# Output of a DFT surrogate for real and hypothetical materials

Q: What does ML-DFT-r2SCAN give for La3Ir4Al7 [C2/m]?
A: The electronic density of states at the Fermi level N(E_F) is 0.497 per eV per atom.